A fitted model's guesses (not calculations):

Q: What does ML-HSE06 + spin-orbit coupling give for the In0.125Al0.125Ga0.75As–In0.375Ga0.625P heterointerface on a (110) In0.5625Ga0.4375P substrate (remark: this method failed a lab check)?
A: The conduction band step from In0.125Al0.125Ga0.75As to In0.375Ga0.625P is 0.15 eV.

Q: What does ML-HSE06 + spin-orbit coupling give for the Al0.6875Ga0.3125P0.625Sb0.375–MgSe0.9375Te0.0625 heterointerface on a (001) GaSb substrate (remark: this method failed a lab check)?
A: The conduction band step from Al0.6875Ga0.3125P0.625Sb0.375 to MgSe0.9375Te0.0625 is 0.44 eV.

Q: What does ML-HSE06 + spin-orbit coupling give for In0.875Ga0.125As/In0.1875Al0.8125As0.4375Sb0.5625 on AlSb(001) (remark: this method failed a lab check)?
A: The conduction band step from In0.875Ga0.125As to In0.1875Al0.8125As0.4375Sb0.5625 is 1.23 eV.

Q: What does ML-HSE06 + spin-orbit coupling give for InAs0.9375P0.0625/Cd0.6875Mg0.3125S0.75Te0.25 on InP(001) (remark: this method failed a lab check)?
A: The conduction band step from InAs0.9375P0.0625 to Cd0.6875Mg0.3125S0.75Te0.25 is 0.55 eV.

Q: What does ML-HSE06 + spin-orbit coupling give for the InAs0.375P0.625–Hg0.0625Mg0.9375Se heterointerface on a (110) InP substrate (remark: this method failed a lab check)?
A: The conduction band step from InAs0.375P0.625 to Hg0.0625Mg0.9375Se is 0.66 eV.

Q: What does ML-HSE06 + spin-orbit coupling give for Al0.125Ga0.875As0.5625P0.4375/In0.375Al0.625As0.6875P0.3125 on GaAs(001) (remark: this method failed a lab check)?
A: The conduction band step from Al0.125Ga0.875As0.5625P0.4375 to In0.375Al0.625As0.6875P0.3125 is -0.07 eV.

Q: What does ML-HSE06 + spin-orbit coupling give for the In0.9375Ga0.0625As–Al0.75Ga0.25As heterointerface on a (001) GaSb substrate (remark: this method failed a lab check)?
A: The conduction band step from In0.9375Ga0.0625As to Al0.75Ga0.25As is 0.82 eV.

Task: estimate the ML-HSE06 + spin-orbit coupling result for GaAs0.625P0.375/In0.3125Ga0.6875As on Si(110) (remark: this method failed a lab check).
Answer: conduction band step from GaAs0.625P0.375 to In0.3125Ga0.6875As -0.40 eV

Task: estimate the ML-HSE06 + spin-orbit coupling result for the In0.6875Ga0.3125As–Al0.5Ga0.5Sb heterointerface on a (001) GaSb substrate (remark: this method failed a lab check).
Answer: conduction band step from In0.6875Ga0.3125As to Al0.5Ga0.5Sb 1.30 eV

Q: What does ML-HSE06 + spin-orbit coupling give for the In0.5625Al0.4375As0.875P0.125–InAs0.25P0.75 heterointerface on a (001) AlAs0.625Sb0.375 substrate (remark: this method failed a lab check)?
A: The conduction band step from In0.5625Al0.4375As0.875P0.125 to InAs0.25P0.75 is -0.32 eV.

Task: estimate the ML-HSE06 + spin-orbit coupling result for the InSb–In0.1875Al0.6875Ga0.125As0.375Sb0.625 heterointerface on a (001) InAs substrate (remark: this method failed a lab check).
Answer: conduction band step from InSb to In0.1875Al0.6875Ga0.125As0.375Sb0.625 0.47 eV

Task: estimate the ML-HSE06 + spin-orbit coupling result for the Si0.6875Ge0.3125–Si0.65625Ge0.34375 heterointerface on a (001) Si0.6875Ge0.3125 substrate (remark: this method failed a lab check).
Answer: conduction band step from Si0.6875Ge0.3125 to Si0.65625Ge0.34375 0.03 eV